Estimates for ideal, clean interfaces

Calculations on orthorhombic Rb2P3(111) with a hexagonal AlB2(10-12) overlayer with estimated r2SCAN+rVV10 (remark: this method failed a lab check: work of separation) yield a work of separation of 0.83 J/m². With estimated r2SCAN+rVV10, we obtain for Pm-3m Ti3InN(110) on Pm-3n W(110) a work of separation of 5.29 J/m². With estimated r2SCAN+rVV10, we obtain for Pm-3m TiRu(110) on R-3m Sb(01-15) a work of separation of 2.39 J/m². With estimated r2SCAN+rVV10, we obtain for orthorhombic CsS(011) with a cubic Mo(100) overlayer (remark: this method failed a lab check: work of separation) a work of separation of 1.81 J/m². Calculations on F-43m VFeSb(100) on Fm-3m LiH(100) with estimated r2SCAN+rVV10 yield a work of separation of 1.24 J/m². With estimated r2SCAN+rVV10, we obtain for P4/nmm LaOCl(001) on F-43m InSb(100) a work of separation of 0.22 J/m². Calculations on cubic CdTe(110) with an orthorhombic KAs(001) overlayer with estimated r2SCAN+rVV10 yield a work of separation of 0.47 J/m². Calculations on P63/mmc Be(0001) on Pm-3m Pd3Sn(110) with estimated r2SCAN+rVV10 yield a work of separation of 3.58 J/m². With estimated r2SCAN+rVV10, we obtain for Pnma PdSi(101) on Pnma BaH2(100) (remark: this method failed a lab check: work of separation) a work of separation of 1.45 J/m². With estimated r2SCAN+rVV10, we obtain for tetragonal CuGaSe2(110) with a rhombohedral Ba3V2O8(01-12) overlayer a work of separation of 0.8 J/m². With estimated r2SCAN+rVV10, we obtain for rhombohedral AgScO2(01-12) with a rhombohedral Y2C(10-14) overlayer (remark: this method failed a lab check: work of separation) a work of separation of 2.02 J/m². With estimated r2SCAN+rVV10, we obtain for Amm2 KNbO3(100) on Fm-3m MgO(100) a work of separation of 0.43 J/m². With estimated r2SCAN+rVV10, we obtain for P4/mbm Nb3B2(100) on Pm-3m CsCl(110) (remark: this method failed a lab check: work of separation) a work of separation of 0.67 J/m². Calculations on P63/mmc Hf(0001) on Fm-3m NiSi2(110) with estimated r2SCAN+rVV10 yield a work of separation of 3.77 J/m². With estimated r2SCAN+rVV10, we obtain for orthorhombic Bi2SiO5(110) with an orthorhombic Cr3C2(001) overlayer (remark: this method failed a lab check: work of separation) a work of separation of 2.05 J/m². With estimated r2SCAN+rVV10, we obtain for orthorhombic Rb2P3(111) with a tetragonal NbIr(110) overlayer (remark: this method failed a lab check: work of separation) a work of separation of 1.94 J/m².